- Ag2CdGeTe3Se [Cm, monoclinic], Pm-on-Cd substitution (PmCd): ML-r2SCAN+rVV10 with HSE06 band edges (remark: further charges may be stable; 4f levels left out) (+1/0) donor level below the conduction band 0.02 eV
- L-Mg2NF, C-on-N substitution (CN): ML-DD-RSH-CAM (remark: further charges may be stable) (+1/0) donor level below the conduction band 3.08 eV
- Y3ScO6 [Ia-3, cubic], O vacancy (VO): ML-DD-RSH-CAM (remark: further charges may be stable) (+1/0) donor level below the conduction band 1.58 eV
- antifluorite dicalcium germanide, Li interstitial (Li_i): ML-HSE06 hybrid DFT (remark: further charges may be stable) (+1/0) donor level below the conduction band 0.02 eV
- Al2GePo [I-42d, tetragonal], Ge-on-Al antisite defect (GeAl): ML-HSE06 hybrid DFT (remark: further charges may be stable) (+1/0) donor level below the conduction band 0.27 eV
- HfW2O8 (hafnium tungstate) [P213, cubic], Mo-on-Hf substitution (MoHf): ML-HSE06 hybrid DFT (remark: further charges may be stable) (+1/0) donor level below the conduction band 2.57 eV
- FeAsS (iron arsenic sulfide) [P21/c, monoclinic], Cl-on-S substitution (ClS): ML-r2SCAN with HSE06 band edges (remark: further charges may be stable) (+1/0) donor level below the conduction band 0.67 eV
- CaY2S4 [Cmcm, orthorhombic], Cl-on-S substitution (ClS): ML-r2SCAN+rVV10 with HSE06 band edges (remark: further charges may be stable) (+1/0) donor level below the conduction band 0.00 eV
- SrBr2O4 [Pna21], interstitial Br: ML-r2SCAN with HSE06 band edges (remark: further charges may be stable) (+1/0) donor level below the conduction band 2.27 eV
- YCuSe2 [C2/m, monoclinic], I-on-Se substitution (ISe): ML-HSE06 hybrid DFT (remark: further charges may be stable) (+1/0) donor level below the conduction band 0.04 eV
- BaSnS3 [C2/m, monoclinic], native Sn interstitial (Sn_i): ML-r2SCAN with HSE06 band edges (remark: further charges may be stable) (+1/0) donor level below the conduction band 0.64 eV
- Ca6HfO8 [Fm-3m], Y on O's site: ML-r2SCAN with HSE06 band edges (remark: further charges may be stable) (+1/0) donor level below the conduction band 1.25 eV
- TeI3 [P21/m, monoclinic], S-on-I substitution (SI): ML-HSE06 hybrid DFT (remark: further charges may be stable) (+1/0) donor level below the conduction band 1.19 eV
- SnSe (tin monoselenide) [Pnma, orthorhombic], In-on-Sn substitution (InSn): ML-HSE06 hybrid DFT (remark: further charges may be stable) (+1/0) donor level below the conduction band 0.74 eV
- Sr4CaO5 [I4/m, tetragonal], C-on-O substitution (CO): ML-HSE06 hybrid DFT (remark: further charges may be stable) (+1/0) donor level below the conduction band 2.76 eV
- Ca2SiO4 (dicalcium silicate) [Pnma, orthorhombic], native O interstitial (O_i): ML-r2SCAN with HSE06 band edges (remark: further charges may be stable) (+1/0) donor level below the conduction band 5.00 eV
- KTbS2 [R-3m, rhombohedral], Tm-on-Tb substitution (TmTb): ML-r2SCAN+rVV10 with HSE06 band edges (remark: further charges may be stable; 4f levels left out) (+1/0) donor level below the conduction band 3.22 eV
- LiNbO3 (lithium niobate) [R-3, rhombohedral], W-on-Nb substitution (WNb): ML-r2SCAN with HSE06 band edges (remark: further charges may be stable) (+1/0) donor level below the conduction band 1.38 eV
- Cd4Al6MoO16 [I-43m], Al on Cd's site: ML-HSE06 hybrid DFT (remark: further charges may be stable) (+1/0) donor level below the conduction band 0.23 eV
- KMg2PTe [C2/m, monoclinic], K-on-Te antisite defect (KTe): ML-HSE06 hybrid DFT (remark: further charges may be stable) (+1/0) donor level below the conduction band 0.66 eV
- monoclinic barium orthotitanate, Cl-on-O substitution (ClO): ML-HSE06 hybrid DFT (remark: further charges may be stable) (+1/0) donor level below the conduction band 1.45 eV
- AlSb2As21S18 [P21, monoclinic], Si-on-Sb substitution (SiSb): ML-HSE06 hybrid DFT (remark: further charges may be stable) (+1/0) donor level below the conduction band 1.24 eV
- TiO2 [Pbcn], V on Ti's site: ML-r2SCAN with HSE06 band edges (remark: further charges may be stable) (+1/0) donor level below the conduction band 2.01 eV
- BaAl(BO3)F2 (BABF) [P-62c, hexagonal], Si-on-Al substitution (SiAl): ML-r2SCAN with HSE06 band edges (remark: further charges may be stable) (+1/0) donor level below the conduction band 1.65 eV
- Au2O(SeO3)2 [Pba2, orthorhombic], Cl-on-O substitution (ClO): ML-r2SCAN+rVV10 with HSE06 band edges (remark: further charges may be stable) (+1/0) donor level below the conduction band 1.08 eV
- LiSrN [P21/c, monoclinic], N vacancy (VN): ML-DD-RSH-CAM (remark: further charges may be stable) (+1/0) donor level below the conduction band 0.09 eV
- CaMg3(CO3)4 [R32, rhombohedral], Al-on-Mg substitution (AlMg): ML-DD-RSH-CAM (remark: further charges may be stable) (+1/0) donor level below the conduction band 2.07 eV
- Er3CuSnS7 [P63, hexagonal], vanadium-on-Sn substitution: ML-HSE06 hybrid DFT (remark: further charges may be stable; 4f levels left out) (+1/0) donor level below the conduction band 1.87 eV
- ZnZrO3 (zinc zirconate) [R3c, rhombohedral], Nb-on-Zr substitution (NbZr): ML-r2SCAN with HSE06 band edges (remark: further charges may be stable) (+1/0) donor level below the conduction band 1.31 eV
- Lu2S3 [Ia-3], S vacancy: ML-r2SCAN with HSE06 band edges (remark: further charges may be stable) (+1/0) donor level below the conduction band 0.56 eV
- LiCd2AlS4 [I-42m, tetragonal], Al-on-Cd antisite defect (AlCd): ML-r2SCAN with HSE06 band edges (remark: further charges may be stable) (+1/0) donor level below the conduction band 0.04 eV
- Ga3AlAs4 [P-43m, cubic], As-on-Ga antisite defect (AsGa): ML-r2SCAN with HSE06 band edges (remark: further charges may be stable) (+1/0) donor level below the conduction band 0.74 eV